| crystal | symmetry | functional | shear modulus G [GPa] |
|---|---|---|---|
| monoclinic In7Zn5Te11As5 | P21/c | ML-r²SCAN+rVV10 | 19 |
| AlBi2O4Br | P4/mmm | ML-r²SCAN+rVV10 | 51 |
| tetragonal Hf-Co-Al compound HfCo5Al4 | P4/mmm | ML-r2SCAN | 115 |
| orthorhombic niobium beryllium carbide Nb3BeC | Cmcm | ML-r2SCAN | 117 |